Properties predicted by machine learning for known or invented materials:

a-Si0.61Al0.39O1.381N0.283; an ML model of a learned potential; ρ: 2.59 g/cm^3
amorphous Si76Ta24 oxide; an ML model of a learned potential; ρ: 3.36 g/cm^3